These calculated values have been blurred a little, so none is exact

{"formula": "baddeleyite-type HfO2", "case": "complex of a Ti_Hf substitution and a vacancy on the O site", "xc": "approximate HSE06", "binding energy of the neutral pair [eV]": 0.95}